{"formula": "Ru5Ge", "sg": "Cmmm", "xc": "ML-DFT-r2SCAN", "daylight transmittance of a 10 nm film [%]": 9.1}
{"formula": "Fm-3m CaTe(100) on Pna21 ZnGeN2(010)", "xc": "ML-r2SCAN+rVV10", "smallest cross-interface atomic separation [angstrom]": 2.31}